Estimates for ideal, clean interfaces

formula, method, remark, work of separation (WoS) [J/m^2]
body-centered cubic Ta(100) on tetragonal SrMoO4(112), estimated r²SCAN+rVV10, this method failed a lab check: work of separation, 2.19
cubic LaPb3(100) on CaF2-type NiSi2(110), estimated r²SCAN+rVV10, -, 1.76